Learned estimates of DFT results for known or invented materials (not simulated directly).

- monoclinic Ti3Tl4S14 (C2/c, monoclinic), substitutional Sb on the Ti site (Sb(Ti)): ML-r²SCAN with HSE06 band edges (remark: further charges may be stable) transition level ε(0/+) measured from the VBM 0.7 eV
- monoclinic Mg5P8 (C2/m, monoclinic), Mg self-interstitial (Mg(i)): ML-HSE06 hybrid DFT (remark: further charges may be stable) transition level ε(0/+) measured from the VBM 1.8 eV
- tetragonal GaZn2PN4 (I-4, tetragonal), substitutional Ru on the Ga site (Ru(Ga)): ML-DD-RSH-CAM (remark: further charges may be stable) transition level ε(0/+) measured from the VBM 2.3 eV
- monoclinic NbYO4 (C2/c, monoclinic), substitutional Zr on the Y site (Zr(Y)): ML-r²SCAN with HSE06 band edges (remark: further charges may be stable) transition level ε(0/+) measured from the VBM 4.3 eV
- tetragonal Be2CaN2 (I4/mcm, tetragonal), substitutional O on the N site (O(N)): ML-HSE06 hybrid DFT (remark: further charges may be stable) transition level ε(0/+) measured from the VBM 3.4 eV
- rhombohedral Cu3Na3P2 (R-3m, rhombohedral), substitutional Te on the P site (Te(P)): ML-r²SCAN+rVV10 with HSE06 band edges (remark: further charges may be stable) transition level ε(0/+) measured from the VBM 1.2 eV
- rhombohedral DyCsS2 (R-3m, rhombohedral), substitutional F on the S site (F(S)): ML-HSE06 hybrid DFT (remark: further charges may be stable; 4f levels left out) transition level ε(0/+) measured from the VBM 3.0 eV
- rhombohedral WMg3O6 (R3, rhombohedral), substitutional Sm on the W site (Sm(W)): ML-DD-RSH-CAM (remark: further charges may be stable; 4f levels left out) transition level ε(0/+) measured from the VBM 2.1 eV
- monoclinic BiZnBa2P (P21/m, monoclinic), P monovacancy (V(P)): ML-r²SCAN+rVV10 with HSE06 band edges (remark: further charges may be stable) transition level ε(0/+) measured from the VBM 0.7 eV
- Li2Sn2Se3 (C2/c), interstitial H: ML-HSE06 hybrid DFT (remark: further charges may be stable) transition level ε(0/+) measured from the VBM 0.6 eV
- tetragonal AlGa2TlAs4 (I-4, tetragonal), As monovacancy (V(As)): ML-r²SCAN with HSE06 band edges (remark: further charges may be stable) transition level ε(0/+) measured from the VBM 0.6 eV
- Bi2Al4O9 (Pbam), Hf on Bi's site: ML-DD-RSH-CAM (remark: further charges may be stable) transition level ε(0/+) measured from the VBM 4.0 eV